Surrogate-model predictions

## wurtzite AlN (P63mc), Be on the Al sublattice and C substituting for Al on neighbouring sites
ML-estimated HSE06 results
energy lowering upon pairing, Be_Al(-1) + C_Al(-1) → Be_Al–C_Al(-2): 0 eV

## monoclinic ZrO2 (P21/c), Ti on the Zr site beside As on the O site
ML-estimated HSE06 results
energy gain upon As_O(+1) + Ti_Zr(0) → As_O–Ti_Zr(+1): 0.92 eV

## monoclinic HfO2 (P21/c), interstitial O in the first coordination shell of Al at a site normally held by Hf
ML-HSE06 results
binding energy for all-neutral constituents: 1.27 eV

## alpha-Al2O3 (R-3c), complex of tellurium replacing an oxygen atom and a beryllium atom at an interstitial site
ML-HSE06 results
pair binding energy at total charge 0: 0.56 eV